According to ML-r²SCAN, Er2B2O5Br2 (Pbam, orthorhombic) has an average electron effective mass of 1.29 m_0.
According to ML-HSE06 + spin-orbit coupling, the In0.6875Ga0.3125As/In0.1875Al0.75Ga0.0625As0.5Sb0.5 heterojunction, coherently strained to (001)-oriented In0.625Ga0.375Sb (remark: this method failed a lab check) has a conduction band step from In0.6875Ga0.3125As to In0.1875Al0.75Ga0.0625As0.5Sb0.5 of 1.11 eV.
According to ML-r²SCAN, Mg3Sc6Zn6Sn3Mo2Au4 (P-4m2, tetragonal) has a bulk modulus of 99 GPa.
According to ML-r2SCAN+rVV10, amorphous Te50Sb29Ge15S6 (remark: a learned potential made the glass) has a formation energy relative to the pure elements of 0.01 eV/atom.
At the ML-r²SCAN level, In/Na site exchange in Na2In2AsP (Amm2, orthorhombic) (charge: 0) shows a formation energy of a close antisite pair of 1.08 eV.
At the ML model of a learned potential level, amorphous GeO2–Al2O3–Sc2O3 (63.9 mol% GeO2, 27.2 mol% Al2O3, 8.8 mol% Sc2O3) shows a mass density ρ_m of 3.42 g/cm^3.
According to ML-r2SCAN+rVV10, amorphous Ge25S75 (remark: a learned potential made the glass) has a material density of 2.48 g/cm^3.
According to ML-HSE06 + spin-orbit coupling, the In0.875Ga0.125Sb/InSb heterojunction, coherently strained to (001)-oriented InAs0.3125Sb0.6875 (remark: this method failed a lab check) has a conduction band step from In0.875Ga0.125Sb to InSb of 0.05 eV.
At the ML-HSE level, amorphous SiO2–Al2O3–MgO (74.1 mol% SiO2, 17.6 mol% Al2O3, 8.2 mol% MgO) (remark: a learned potential made the glass) shows an estimated band gap (tail states included) of 5.78 eV.
At the ML-r²SCAN level, Ta2Pd2C (P-3m1, trigonal) shows a plasma frequency ω_p of 4.97 eV.
According to ML-r2SCAN+rVV10, a Sc5Ge3(0001)/Ta(111) junction (remark: this method failed a lab check) has a work of interfacial separation of 3.87 J m⁻².
At the ML-r²SCAN level, CrRhZnGa (F-43m, cubic) shows a modulus of elasticity in shear of 50 GPa.